Calculated results with some random noise added

monoclinic HfO2, one Cu atom in an interstitial position and Sr substituting for Hf on neighbouring sites by approximate HSE06 (remark: the host may rearrange around Sr_Hf–Cu_i(-3)) → distance of the -1/-3 level below the conduction band -0.08 eV
silicon, substitutional Zn on the Si sublattice next to interstitial Ni by approximate HSE06 (remark: at or just beyond a band edge in HSE06) → ε(+1/0) measured down from the conduction band edge 0.79 eV
4H-SiC, Si on the C site beside Cl at a C site by approximate HSE06 → CBM-referenced depth of ε(+1/0) 0.42 eV